Estimated by a model fitted to DFT

ML-predicted HSE06 run on polar orthorhombic HfO2, Sr in place of one Hf atom beside a Mn atom occupying a Hf site finished: binding energy of the complex formed via Mn_Hf(0) + Sr_Hf(-2) → Mn_Hf–Sr_Hf(-2) = 0.32 eV